# Predictions of a model fitted to DFT for real and hypothetical materials

Task: estimate the ML-r2SCAN+rVV10 result for orthorhombic Ta2MgO4 (Pbcn).
Answer: mean electron effective mass 1.26 electron masses

Q: What does ML-r2SCAN give for Dy2Ru2O7 (Fd-3m)?
A: The mean electron effective mass is 1.25 electron masses.

Task: estimate the ML-r2SCAN+rVV10 result for Na2YAcF8 (I-4m2).
Answer: mean electron effective mass 0.60 electron masses

Q: What does ML-r2SCAN+rVV10 give for triclinic C7H7ClN4O (P-1)?
A: The mean electron effective mass is 5.8 electron masses.

Task: estimate the ML-r2SCAN+U result for Na5US5 (C2/m).
Answer: mean electron effective mass 8.4 electron masses

Task: estimate the ML-r2SCAN result for Zn(OH)2·H2O (P1).
Answer: mean electron effective mass 0.48 electron masses

Task: estimate the ML-r2SCAN result for monoclinic HgTb2B12H18 (C2/c).
Answer: mean electron effective mass 0.93 electron masses

Task: estimate the ML-r2SCAN+rVV10 result for Mg4Cd2Te3I3Br2 (I-4m2).
Answer: mean electron effective mass 0.35 electron masses

Q: What does ML-r2SCAN+U+rVV10 give for monoclinic FeGa8AlNa2O16 (Cm)?
A: The mean electron effective mass is 15.6 electron masses.

Task: estimate the ML-r2SCAN+U result for monoclinic Zr4Fe2Ba2O13 (C2/m).
Answer: mean electron effective mass 26.9 electron masses

Q: What does ML-r2SCAN+U give for monoclinic lead molybdate (C2/m)?
A: The mean electron effective mass is 2.06 electron masses.

Q: What does ML-r2SCAN+rVV10 give for monoclinic AlHgCsSe3 (P21/c)?
A: The mean electron effective mass is 0.35 electron masses.